Cd(0001) on Mo5Si3(101) (W5Si3 structure) was studied in ML-r2SCAN+rVV10 (remark: this method failed a lab check), where its work of separation equals 2.03 J/m².